| Formula | Space group | Functional | Estimated SOC-corrected band gap [eV] |
|---|---|---|---|
| Ba9Sr5Sn6Pt2 | Fddd | ML-HSE06 | 0.16 |